Estimated by a model fitted to DFT

| Formula | Space group | Case | Functional | Remark | Result |
|---|---|---|---|---|---|
| beta-SiC | - | boron at a silicon site paired with indium on the silicon site | surrogate HSE06 | shallow levels aren't counted | 0/-1 charge-state transition energy above the VBM 0.65 eV |
| silicon | - | Ag on Si's site next to Sn on Si's site | ML-HSE06 | shallow levels aren't counted | +1/0 ionization level above the VBM 0.2 eV |
| sapphire (Al2O3) | - | C_i-Cu_i pair | ML-predicted HSE06 | shallow levels aren't counted | position of the +2/+1 level above the VBM 3.24 eV |
| m-ZrO2 | - | Ag_Zr-Na_i complex | ML-HSE06 | shallow levels aren't counted | transition level above valence band (0/-1) 1.47 eV |
| β-Si3N4 | P63/m | Nb on the Si site next to substitutional Sn on the Si sublattice | estimated HSE06 | shallow levels aren't counted | +1/0 level, VBM-referenced 3.12 eV |
| wurtzite AlN | P63mc | missing Al atom paired with interstitial Fe | ML-predicted HSE06 | shallow levels aren't counted | 0/-1 level, VBM-referenced 2.67 eV |
| monoclinic HfO2 | - | In on Hf's site next to Y on Hf's site | ML-estimated HSE06 | shallow levels aren't counted | 0/-2 ionization level above the VBM 1.13 eV |
| C | Fd-3m | Bi-on-C substitution adjacent to substitutional B on the C site | ML-estimated HSE06 | shallow levels aren't counted | 0/-1 level, VBM-referenced 4.75 eV |
| wurtzite GaN | P63mc | Lu replacing a Ga atom paired with Mg substituting for Ga | ML-predicted HSE06 | shallow levels aren't counted | transition level above valence band (0/-1) 0.2 eV |
| alpha-quartz GeO2 | P3121 | nearest-neighbor pair of Sc substituting for Ge and a Be_Ge substitution | surrogate HSE06 | shallow levels aren't counted | energy of the +1/0 transition above the valence band top 1.11 eV |
| α-quartz SiO2 | - | As atom occupying a Si site next to Ca on the Si site | ML-predicted HSE06 | shallow levels aren't counted | transition level for +2/+1 relative to the VBM 0.55 eV |
| beta-Ga2O3 | - | substitutional Ba on the Ga site and Hf on the Ga sublattice side by side | ML-predicted HSE06 | shallow levels aren't counted | thermodynamic +1/0 level above the valence band 0.94 eV |
| c-BN | - | Sc_B substitutional defect and an extra Cu atom between lattice sites on neighbouring sites | ML-HSE06 | shallow levels aren't counted | transition level for +1/0 relative to the VBM 4.62 eV |
| zincite (ZnO) | - | one Sr atom in place of a host Zn atom in the first coordination shell of the F interstitial | ML-estimated HSE06 | shallow levels aren't counted | +1/0 charge-state transition energy above the VBM 0.1 eV |
| sinoite (Si2N2O) | - | P_Si-S_O complex | ML-predicted HSE06 | shallow levels aren't counted | energy of the +1/-1 transition above the valence band top 4.26 eV |